Surrogate-model predictions

compound, space group, system, theory, remark, transition level above valence band (-1/-2) [eV]
polar orthorhombic HfO2, "Pca21, #29", Be incorporated on the Hf sublattice adjacent to interstitial N (Be(Hf)–N(i)), ML-predicted DFT-HSE06, shallow levels aren't counted, 3.35